Machine-learning estimates for known or invented materials.

amorphous Mo41B23Ta23Y13 | ML-r2SCAN (remark: a learned potential made the glass) | per-atom formation energy: 0.04 eV per atom
amorphous C<sub>0.93</sub>H<sub>0.07</sub> (3.186 g/cm3) | ML-r2SCAN+rVV10 (remark: a learned potential made the glass) | elastic modulus: 717 GPa
amorphous Se51Sn17Si32 | ML-r2SCAN with HSE06's shift (remark: a learned potential made the glass; this method failed a lab check) | predicted E<sub>g</sub> (Tauc): 1.55 eV
NaIn<sub>6</sub>AgAs<sub>4</sub>Se<sub>4</sub> (Cm, No. 8) | ML-DD-r2SCANH with spin-orbit coupling | predicted energy band gap: 0.66 eV
Mo (110)/CaF<sub>2</sub> (110) interface | ML-r2SCAN+rVV10 (remark: this method failed a lab check) | work of separation: 0.65 J/m^2
HfTa<sub>2</sub>AlN (130) surface (Cmcm, No. 63) | an ML model of the study of adsorption in HSE06+D4 (starting from r2SCAN+rVV10's structures) | adsorption energy ΔE_O calculated with HSE06+D4: -2.85 eV
AgCuCdSnS<sub>4</sub> (I-4, No. 82), Cd on the Ag site | ML-HSE06 (remark: further charges may be stable) | (0/+) donor level above the valence band: 1.12 eV
Hf<sub>4</sub>AlN<sub>2</sub> (130) surface (Cmcm, No. 63) | ML-r2SCAN | work function Φ: 3.75 eV
amorphous MgO–TiO₂ (53 mol% MgO, 47 mol% TiO₂) | ML-r2SCAN+rVV10 (remark: a learned potential made the glass) | per-atom formation energy: -3.16 eV per atom
BaRuAs (P4/nmm), Ru and As on each other's sites, charge: 0 | ML-r2SCAN | antisite pair formation energy (nearby sites): 3.79 eV
Y<sub>5</sub>Sn<sub>3</sub>/4H-SiC (0001) Schottky contact | ML-r2SCAN with HSE06 band edges (remark: this method failed a lab check) | Schottky barrier to the conduction band: 1.10 eV
MgPd (110) (Pm-3m)/ScVO<sub>4</sub> (101) (I4<sub>1</sub>/amd) contact | ML-r2SCAN+rVV10 with HSE06 band edges (remark: this method failed a lab check) | Schottky barrier to the conduction band: 0.29 eV